Rough figures, taken from calculations and perturbed at random

[approximate HSE06] m-HfO2, N_O-Si_Hf pair (remark: N_O–Si_Hf(+4) has rearranged away from the named sites): pair binding energy (N_O(+4) + Si_Hf(0) → N_O–Si_Hf(+4)) = 2.41 eV